Machine-learning estimates, not calculations

* wurtzite AlN (P63mc), Ca on Al's site next to Sc on Al's site: ML-estimated HSE06 (remark: shallow levels aren't counted) 0/-1 thermodynamic level (from VBM) 1.08 eV
* monoclinic HfO2, oxygen interstitial beside a lithium interstitial: estimated HSE06 (remark: shallow levels aren't counted) depth of the +2/+1 level below the CBM 5.09 eV
* α-quartz SiO2, Nb on the Si site beside Al in place of one Si atom: estimated HSE06 binding energy of the pair in charge state -1 0.06 eV
* diamond cubic Si, Mn at an interstitial site with one C atom in place of a host Si atom as its nearest neighbour: ML-HSE06 pair binding energy at total charge +2 -0.09 eV
* tetragonal SrTiO3 (I4/mcm), Sc on Ti's site next to Sn on Sr's site: ML-estimated HSE06 binding energy in the neutral charge state 2.18 eV
* rutile GeO2, potassium substituting for germanium paired with nickel replacing a germanium atom: ML-predicted HSE06 (remark: shallow levels aren't counted) position of the -2/-3 level above the VBM 2.09 eV
* CaF2 (Fm-3m), 1NN complex of Cl occupying one F site with the Ga-on-Ca substitution: ML-estimated HSE06 binding energy for all-neutral constituents 0.98 eV
* Ge-I, P_Ge-S_Ge complex: ML-predicted HSE06 Fermi-level-dependent binding energy at mid-gap 0.84 eV